Neural-network predictions for real and hypothetical materials (not simulated directly):

Formula	Symmetry	System	Method	Remark	Transition level above valence band (+1/0) [eV]
Ag2Bi2TeS3	C2	Te-on-S antisite	ML-DD-RSH-CAM	further charges may be stable	0.1
CuGa3B2Se2	P-4m2	Ga-on-Cu antisite	ML-r2SCAN with HSE06 band edges	further charges may be stable	0.9
MgSiN2	Pna2_1	N-site C	ML-r2SCAN with HSE06 band edges	further charges may be stable	0.9
MgCd3Te4	Amm2	Mg-site Cr	ML-HSE06	further charges may be stable	0.1
Rb2CrS3	C2/c	Li interstitial	ML-HSE06	further charges may be stable	1.2
Cd3ZnO4	P-43m	Cd-site In	ML-r2SCAN+rVV10 with HSE06 band edges	further charges may be stable	1.2
Rb5Na3Mo4O16	P1	Rb-on-Na antisite	ML-r2SCAN with HSE06 band edges	further charges may be stable	1.1
Zn(AsF6)2	P1	vacancy on the F sublattice	ML-r2SCAN+rVV10 with HSE06 band edges	further charges may be stable	4.3